Ni2Ti3O8 (C2/m) by ML-HSE06 => electronic permittivity 4.93
ReSb5O12(SeO4)4 (P-1) by ML-HSE06, on the structure from r2SCAN+rVV10 => electronic permittivity in HSE06 3.48
Zn2TeO (I-42d) by ML-r2SCAN and r2SCAN+rVV10 => electronic permittivity 7.28
NaSrVO4 (I-4) by ML-r2SCAN => electronic permittivity by r2SCAN 3.02